Estimated by a model fitted to DFT

crystal & space group & case & theory & result \\
\hline
C & Fd-3m & Fe_i-H_i complex & ML-estimated HSE06 & binding energy associated with Fe_i(0) + H_i(-1) → Fe_i–H_i(-1) 1.47 eV \\
monoclinic HfO2 & P21/c & P_O-H_i pair & estimated HSE06 & complex binding energy, P_O(+5) + H_i(+1) → P_O–H_i(+6) -0.64 eV \\
alpha-quartz GeO2 & P3121 & W on Ge's site next to Zn on Ge's site & surrogate HSE06 & defect-pair binding energy for W_Ge(+2) + Zn_Ge(-1) → W_Ge–Zn_Ge(+1) 2.14 eV \\
wurtzite GaN & - & calcium on the gallium site next to strontium substituting for gallium & surrogate HSE06 & binding energy at E_F = the valence band's top 0.53 eV \\
diamond-cubic Ge & - & Cr on the Ge site next to In replacing a Ge atom & estimated HSE06 & binding energy (positive if they attract) (Cr_Ge(0) + In_Ge(-1) → Cr_Ge–In_Ge(-1)) 0.08 eV \\
beta-Ga2O3 & C2/m & substitutional Zr on the Ga site in the first coordination shell of the Ta-on-Ga substitution & estimated HSE06 & binding energy (attraction positive) for Ta_Ga(+1) + Zr_Ga(+1) → Ta_Ga–Zr_Ga(+2) -0.26 eV \\
3C-SiC & F-43m & complex of a vacancy left by a missing C atom and substitutional P on the Si site at nearest-neighbour separation & ML-estimated HSE06 & Fermi-level-dependent binding energy at mid-gap -0.29 eV \\
alpha-quartz SiO2 & P3221 & Hf replacing a Si atom next to P substituting for O & ML-estimated HSE06 & neutral binding energy 0.28 eV \\
alpha-SnO & P4/nmm & substitutional W on the Sn sublattice next to a missing Sn atom & ML-predicted HSE06 & neutral complex dissociation energy 2.28 eV \\
HfZrO4 & Pc & interstitial C atom with one La atom in place of a host Hf atom as its nearest neighbour, an ordered alloy & surrogate HSE06 & E_B (neutral) 2.96 eV \\
monoclinic ZrO2 & - & In on Zr's site next to W on Zr's site & ML-estimated HSE06 & binding energy evaluated at the host's own trapped hole's level 0.01 eV \\
zinc-blende GaAs & - & Zn on Ga's site next to interstitial K & estimated HSE06 & fixed-charge binding energy (q = 0) 0.42 eV \\
zinc-blende InP & F-43m & complex of As substituting for In and Ga in place of one P atom & estimated HSE06 & binding energy (Fermi level at the conduction band's bottom) 1.09 eV \\
BN & F-43m & O occupying one N site as a nearest neighbour of interstitial Cu & ML-HSE06 & neutral complex dissociation energy 2.92 eV \\
2H-WS2 & P63/mmc & B on W's site next to F on S's site & estimated HSE06 & pair binding energy (B_W(-1) + F_S(+1) → B_W–F_S(0)) 1.3 eV \\
α-Al2O3 & - & Fe on Al's site next to a vacancy of O & ML-HSE06 & binding energy evaluated at the conduction band's bottom 1.49 eV \\
rhombohedral LaAlO3 & - & nearest-neighbour configuration of a single La vacancy and substitutional Sn on the La site & estimated HSE06 & binding energy of the +1 complex 0.48 eV \\
silicon & - & Li at an interstitial site in the first coordination shell of a single N atom replacing Si & ML-predicted HSE06 & binding energy for N_Si(-1) + Li_i(+1) → N_Si–Li_i(0) 1.23 eV \\
wurtzite AlN & P63mc & Ca at a site normally held by Al paired with interstitial Ni at nearest-neighbour distance & estimated HSE06 & binding energy for all-neutral constituents 2.55 eV \\
wurtzite ZnO & P63mc & C_O substitution next to a Li_i interstitial & estimated HSE06 & pair binding energy (C_O(+4) + Li_i(+1) → C_O–Li_i(+5)) -1.24 eV \\
InGaZnO4 & P2/m & Al on Ga's site next to interstitial Co, an ordered alloy & ML-HSE06 & Fermi-level-dependent binding energy at mid-gap 0.05 eV \\
bixbyite Y2O3 & - & S_O-Zr_Y pair & estimated HSE06 & pair binding energy (S_O(+4) + Zr_Y(+1) → S_O–Zr_Y(+5)) -0.78 eV \\
rutile TiO2 & - & complex of N at an O site and a H_i interstitial & ML-estimated HSE06 & binding energy (positive if they attract) (N_O(+5) + H_i(+1) → N_O–H_i(+6)) 0.15 eV \\
HfSiO4 & I41/amd & Ga_Hf-Be_i complex & ML-predicted HSE06 & binding energy (positive if they attract) (Fermi level at the conduction band's bottom) 0.3 eV \\
zinc-blende AlAs & F-43m & Mg-on-Al substitution adjacent to an extra Cu atom between lattice sites & ML-HSE06 & binding energy with pair and constituents neutral 2.67 eV \\
zinc-blende ZnSe & - & one Cu atom in an interstitial position immediately neighbouring an interstitial Cu atom & ML-estimated HSE06 & E_B (neutral) 1.16 eV \\
zinc-blende BAs & - & complex of the As-on-B substitution and a single Ba atom replacing B at nearest-neighbour separation & surrogate HSE06 & energy released by the reaction As_B(+2) + Ba_B(0) → As_B–Ba_B(+2) 0.41 eV \\
β-Si3N4 & - & first-neighbour pair formed by the Sc_Si substitutional defect and the Ga_Si substitutional defect & surrogate HSE06 & binding energy for all-neutral constituents 0.37 eV \\